Machine-learning estimates, not calculations

crystal & space group & system & theory & remark & result \\
\hline
zinc-blende GaAs & F-43m & S on As's site next to interstitial Li & surrogate HSE06 & - & pair binding energy (S_As (q = +1) + Li_i (q = +1) + 2 e⁻ -> (S_As-Li_i) (q = 0), positive = bound) -0.03 eV \\
cubic BN & - & Be_i–O_N pair & estimated HSE06 & shallow levels aren't counted & trap depth Ec − Et (3+/+) 3.53 eV \\
α-Al2O3 & R-3c, no. 167 & Sb_Al–S_O pair & ML-predicted HSE06 & - & pair binding energy (S_O (q = +2) + Sb_Al (q = +2) -> (S_O-Sb_Al) (q = +4), positive = bound) -1.07 eV \\
4H-SiC & P63mc & H on Si's site next to Zn on Si's site & estimated HSE06 & shallow levels aren't counted & trap level Et − Ev (-/2-) 1 eV \\
ferroelectric orthorhombic HfO2 & - & Ta_Hf–Sc_Hf pair & ML-HSE06 & - & pair binding energy (Sc_Hf (q = -1) + Ta_Hf (q = 0) -> (Sc_Hf-Ta_Hf) (q = -1), positive = bound) 0.08 eV \\
wurtzite AlN & - & nitrogen-vacancy-assisted migration of nitrogen-site gallium, singly positive & ML-predicted HSE06 & - & migration barrier 4.4 eV \\
tetragonal ZrO2 & - & Ta_i diffusion, net charge +5 & surrogate r2SCAN & - & migration barrier 3.07 eV \\
wurtzite GaN & - & O_i–P_N pair & ML-HSE06 & shallow levels aren't counted & trap depth Ec − Et (3+/2+) 2.83 eV \\